Neural-network predictions for real and hypothetical materials (not simulated directly).

ML-r2SCAN+rVV10 predicts that MgB$_4$H$_9$Br$_5$N (P2$_1$/m) has a formation energy of -0.52 eV per atom.
ML-r2SCAN+rVV10 predicts that NaBi2H7 (P-1) has a hole mass of 0.68 m_e.
ML-PBEsol gives AuSi (P3112) a predicted band gap of 0.00 eV.
ML-r2SCAN+rVV10 predicts that Ce(111) bonded to TiO$_2$(110) (rutile structure) (remark: this method failed a lab check) has a work of separation of 2.92 J/m².
ML-r2SCAN gives La–Y–Al–O glass (20 at.% La, 10.8 at.% Y, 9.2 at.% Al and 60 at.% O) (remark: a learned potential made the glass) a static dielectric constant of 20.4.
ML-r2SCAN, quasi-harmonic to first order predicts that BaNb$_2$Ga (Imma) has a mean linear thermal expansion at 300 K by r2SCAN of 11.3 10⁻⁶/K.
ML-HSE06 predicts that Nd2InAlO6 (P21/c) has an electronic permittivity of 4.04.
ML-r2SCAN+rVV10 gives Ta(110) bonded to MoB$_2$(10$\bar{1}$4) (rhombohedral MoB$_2$ type) (remark: this method failed a lab check) a work of separation of 4.85 J/m².
ML-r2SCAN gives HfSnP (P4/nmm) a resistivity at 300 K of 20.2 μΩ cm.
ML-r2SCAN+rVV10 gives BeCd$_3$Ga$_2$Ag$_2$Se$_8$ (P$\bar{1}$) (remark: without LO-TO splitting) a highest zone-center phonon frequency of 455 cm⁻¹.
ML-r2SCAN gives RhSbO$_3$ (P1) (remark: without LO-TO splitting) a highest zone-center phonon frequency of 690 cm⁻¹.
ML-r2SCAN and HSE06 gives Ca$_3$Sc$_2$AgPo$_2$O$_{12}$ (P1) a static dielectric constant of 22.9.
ML-r2SCAN with hybrid band edges gives Ba$_{0.7}$Si$_{0.3}$O$_{0.95}$N$_{0.24}$/SiGe (remark: a learned potential made the glass; this method failed a lab check) an electron barrier of 1.40 eV.
ML-r2SCAN predicts that HfZr27Te26 (Amm2) has a shear modulus of 57 GPa.
ML-r2SCAN+rVV10 with HSE06 band edges predicts that Ir(100) (Fm$\bar{3}$m) on Ba$_2$CaWO$_6$(101) (I4/m) (remark: this method failed a lab check) has an electron barrier of 1.92 eV.
ML-TASK gives Zn$_3$TeS$_2$ (C2) a predicted band gap of 3.05 eV.
ML-r2SCAN0 predicts that Y$_3$ScPo$_4$F$_{28}$ (Fdd2) has a static dielectric constant of 9.0.
ML-r2SCAN predicts that La$_5$Co$_2$Sb (I4/mcm) has a shear modulus of 14.3 GPa.
ML-r2SCAN gives NaCu$_4$(PO$_4$)$_3$ (C2/c) (remark: without LO-TO splitting) a highest zone-center phonon frequency of 1148 cm⁻¹.
ML-r2SCAN+rVV10 with HSE06 band edges predicts that Sb(0001) bonded to Ca-terminated CaSnO$_3$(010) (orthorhombic perovskite type) has an electron barrier of 1.58 eV.
ML-r2SCAN gives NaMgF3 (Pnma) a mean electron effective mass of 0.55 electron masses.
an ML model of a dielectric-dependent hybrid with spin–orbit coupling gives the LaScO$_3$/Ca$_{0.5}$Pb$_{0.5}$SnO$_3$ heterojunction, (001) orientation, at the in-plane lattice constant of AgNbO$_3$ (remark: this method failed a lab check) an electron barrier from the first layer into the second of -2.05 eV.
ML-r2SCAN gives glassy FeCoC (atomic ratio Fe:Co:C = 43:43:14) (remark: a learned potential made the glass; the modulus is about 15% above a fully relaxed glass's) a Young's modulus of 164 GPa.
ML-r2SCAN+rVV10 with HSE06 band edges gives Cu(111) bonded to CeO$_2$(110) (fluorite type) an electron barrier of 0.94 eV.
ML-r2SCAN+rVV10 gives NiSn$_3$Ge$_8$Te$_6$Se$_6$ (C2/c) a predicted band gap of 0.03 eV.
ML-r2SCAN+rVV10 with HSE06 band edges predicts that Va$_{\mathrm{Al}}$ in AgMgAlSe$_3$ (Cm) (in the growth that favours it most) (remark: further charges may be stable) has a formation energy with Fermi level in mid gap of 1.22 eV.
ML-HSE06 with spin–orbit coupling gives the Si$_{0.46875}$Ge$_{0.46875}$Sn$_{0.0625}$/SiGe (46.875% Ge) heterojunction, (001) orientation, at the in-plane lattice constant of GaAs (remark: this method failed a lab check) an electron barrier from the first layer into the second of -0.14 eV.
ML-r2SCAN with hybrid band edges predicts that Nb$_{0.7}$In$_{0.3}$O$_{2.2}$/Ga$_2$AsSb (remark: a learned potential made the glass; this method failed a lab check) has an electron barrier of 1.11 eV.
ML-r2SCAN+rVV10 predicts that amorphous Si70Mg30 oxynitride with 43% N (remark: a learned potential made the glass) has a formation energy of -2.12 eV/atom.
ML-r2SCAN gives TiAcO3 (R-3c) a bulk modulus of 174 GPa.
ML-r2SCAN+rVV10 gives the MgMoN$_2$(0001) (P6$_3$/mmc)/PbTiO$_3$(100) (P4mm) interface (remark: this method failed a lab check) a work of separation of 2.46 J/m².
ML-HSE06 gives Zn$_8$Sn$_8$S$_3$O$_{21}$ (I4/mcm) an electronic permittivity of 4.11.